ML-r²SCAN+U gives Ca6Rh2O9 (P-1) a bulk modulus of 123 GPa. ML-DFT-r2SCAN gives LiPtBi (F-43m) a bulk modulus of 79 GPa. ML-r²SCAN+rVV10 predicts that LaSiAsO$_{6}$ (#188) has a bulk modulus of 180 GPa. ML-DFT-r2SCAN gives Y$_{2}$AlP$_{3}$Ir$_{2}$Rh$_{2}$ (#8) a bulk modulus of 170 GPa.